Estimated by a model fitted to DFT

| formula | theory | interface separation energy [J/m²] |
|---|---|---|
| Fm-3m Be2C(111) on R-3m Sr2NI(0001) | ML-predicted r2SCAN+rVV10 | 0.23 |